According to ML-r2SCAN meta-GGA, GeBrCl (space group P3m1) has a heat of formation of -0.72 eV/atom.
At the ML-r2SCAN+rVV10 level, LiScO2 (space group I41/amd) shows an electron effective mass of 0.77 m₀.
At the ML-r2SCAN meta-GGA level, YWB4 (space group Cmmm) shows a G-modulus of 202 GPa.
According to ML-r2SCAN meta-GGA, the interface between ZrSi and CdS(0001) has an interfacial energy per unit area (γ_int) of -0.52 J m⁻².